| Compound | Functional | Remark | Modulus of elasticity [GPa] |
|---|---|---|---|
| amorphous Ca74Ni16Fe10 | ML-DFT-r2SCAN | a learned potential made the glass; the modulus is about 15% above a fully relaxed glass's | 21 |
| Zr₀.₇₁Co₀.₁₃Al₀.₀₉Mo₀.₀₇ metallic glass | ML-DFT-r2SCAN | a learned potential made the glass; the modulus is about 15% above a fully relaxed glass's | 78 |
| a-Te₀.₄₃Se₀.₃₁Sb₀.₂₆ | ML-r2SCAN+rVV10 | a learned potential made the glass | 20 |
| amorphous Ge11Ga4Se72Hf13 | ML-r2SCAN+rVV10 | a learned potential made the glass | 22 |
| Hf₀.₆₅Sb₀.₃₅ metallic glass | ML-r2SCAN+rVV10 | a learned potential made the glass | 96 |
| Co₀.₇₈Zr₀.₂₂ metallic glass | ML-DFT-r2SCAN | a learned potential made the glass; the modulus is about 15% above a fully relaxed glass's | 133 |
| a-Co₀.₅₉B₀.₃₆Se₀.₀₅ | ML-DFT-r2SCAN | a learned potential made the glass; the modulus is about 15% above a fully relaxed glass's | 192 |
| a-Se₀.₅₄Te₀.₂₂Sb₀.₁₆Ge₀.₀₈ | ML-r2SCAN+rVV10 | a learned potential made the glass | 18 |
| amorphous Sr75Si25 oxynitride with 50% N | ML-r2SCAN+rVV10 | a learned potential made the glass | 64 |
| non-crystalline (Lu2O3)0.575(SiO2)0.22(HfO2)0.205 | ML-r2SCAN+rVV10 | a learned potential made the glass | 118 |
| amorphous silicon aluminum oxynitride (Al/(Si+Al) = 0.27, N/(N+O) = 0.18) | ML-r2SCAN+rVV10 | a learned potential made the glass | 109 |
| Co₀.₇₃Ti₀.₂₂Cu₀.₀₅ metallic glass | ML-DFT-r2SCAN | a learned potential made the glass; the modulus is about 15% above a fully relaxed glass's | 146 |
| amorphous Zr86La14 oxide | ML-r2SCAN+rVV10 | a learned potential made the glass | 129 |
| amorphous Si45B35Al20 oxide | ML-r2SCAN+rVV10 | a learned potential made the glass | 54 |
| amorphous Hf52Sc28Al20 oxide | ML-r2SCAN+rVV10 | a learned potential made the glass | 147 |
| amorphous zirconium strontium oxynitride (Sr/(Zr+Sr) = 0.48, N/(N+O) = 0.16) | ML-r2SCAN+rVV10 | a learned potential made the glass | 83 |